# Learned estimates of DFT results for known or invented materials (not first-principles results)

ML-r2SCAN gives orthorhombic Ca5Nb5Al5Ni4Ir6 in Ima2 a reflectance (λ = 633 nm) of 51 %.
ML-r2SCAN gives hexagonal Mo2GeB in P6_3/mmc a reflectance (λ = 633 nm) of 52 %.
ML-r2SCAN+rVV10 gives Ni4GaGeSi2 in Pm a reflectance (λ = 633 nm) of 52 %.
ML-r2SCAN predicts that trigonal Sr2PdAl6 in P-3m1 has a reflectance (λ = 633 nm) of 63 %.